Approximate values from a learned model for real and hypothetical materials (not simulated directly).

ML-r2SCAN+rVV10 with HSE06 band edges predicts that 1L WSSe (S side down) supported on AuIn2(111) (remark: this method failed a lab check) has an electron barrier of 0.42 eV.
ML-r2SCAN predicts that the (010) surface plane of K3ReO5 in No. 19 has an ionization potential of 4.26 eV.
ML-r2SCAN+rVV10 with HSE06 band edges predicts that the hexagonal ZnO(11-20)/tetragonal BaMoO4(001) interface has a valence offset (film less substrate) of 1.41 eV.
an ML model of a dielectric-dependent hybrid + SOC predicts that β-Al1.25In0.5Ga0.25O3/β-Al1.25In0.25Ga0.5O3 on β-Ga2O3(010) (remark: this method failed a lab check) has a hole barrier from the first layer into the second of -0.01 eV.
ML-r2SCAN+rVV10 predicts that spinel ZnCr2O4(110) deposited on tetragonal PrSF(001) (remark: this method failed a lab check) has a work of separation of 1.28 J/m².
ML-r2SCAN gives V5As4 in No. 87 a mean linear thermal expansion at 300 K of 10.8 ppm/K.
ML-r2SCAN predicts that Li4CoRbS4 in No. 7 has a bulk modulus of 32.3 GPa.
ML-r2SCAN gives potassium in hexagonal close-packed cobalt at 450 K a free energy of segregation to grain boundaries of -1.76 eV.
ML-r2SCAN with HSE06's shift predicts that Ta–Ge–As–Se glass (17 at.% Ta, 46 at.% Ge, 6 at.% As and 31 at.% Se) (remark: a learned potential made the glass; this method failed a lab check) has a predicted Tauc gap of 1.07 eV.
ML-r2SCAN+rVV10 with HSE06 band edges predicts that P21/m HfSe3(10-1) on R-3m RbDyO2(0001) (remark: 4f levels left out) has a valence offset (film less substrate) of 0.13 eV.
ML-r2SCAN gives the (201) surface plane of CuSn2 in No. 15 a surface energy of 0.51 J/m².
ML-r2SCAN predicts that the Cu host with O solute at T = 600 K has a free energy of segregation to grain boundaries of -0.84 eV.
ML-r2SCAN gives crystalline Ir3Ag on amorphous Al2O3 (remark: a learned potential made the glass) a unrelaxed work of separation of 1.16 J/m².
ML-r2SCAN+rVV10 gives CsTaSb2O8 in P1 a predicted band gap of 2.89 eV.
ML-r2SCAN predicts that the (107) surface plane of HfFe2 in No. 139 has a work function of 3.93 eV.
ML-r2SCAN+rVV10 gives the (001) surface plane of Y9In5Fe6Te12S18 in No. 141 an ionization potential of 5.51 eV.